hexagonal AlNbTi$_{2}$B$_{8}$ (space group P6/mmm) was studied in ML-r²SCAN, where its electrical resistivity times electron mean free path (ρ·λ) for transport along the best axis equals 15.1 ×10⁻¹⁶ Ω m².
tetragonal Ir$_{5}$Fe$_{3}$B$_{2}$ (space group P4/mbm) was studied in ML-r²SCAN, where its electrical resistivity times electron mean free path (ρ·λ) for transport along the best axis equals 14.8 ×10⁻¹⁶ Ω m².
Within ML-r²SCAN, Y3Mg3PtNAu (space group P-6) is found to have an electrical resistivity times electron mean free path (ρ·λ) for transport along the best axis of 10.4 ×10⁻¹⁶ Ω m².
tetragonal Au$_{6}$Rh$_{8}$Pd$_{3}$Cu$_{27}$Ba$_{14}$ (space group P4/mmm) was studied in ML-r²SCAN, where its electrical resistivity times electron mean free path (ρ·λ) for transport along the best axis equals 24.9 ×10⁻¹⁶ Ω m².
Within ML-r²SCAN, orthorhombic MoTiSi$_{4}$ (space group F222) is found to have an electrical resistivity times electron mean free path (ρ·λ) for transport along the best axis of 15.3 ×10⁻¹⁶ Ω m².
Within ML-r²SCAN, monoclinic Pd$_{4}$La$_{3}$Si$_{7}$ (space group C2/m) is found to have an electrical resistivity times electron mean free path (ρ·λ) for transport along the best axis of 18.4 ×10⁻¹⁶ Ω m².
orthorhombic Nb$_{5}$Ta$_{7}$ (space group Cmmm) was studied in ML-r²SCAN, where its electrical resistivity times electron mean free path (ρ·λ) for transport along the best axis equals 4.57 ×10⁻¹⁶ Ω m².
Within ML-r²SCAN, monoclinic Sc$_{7}$P$_{3}$N$_{2}$ (space group P2$_{1}$/c) is found to have an electrical resistivity times electron mean free path (ρ·λ) for transport along the best axis of 22.9 ×10⁻¹⁶ Ω m².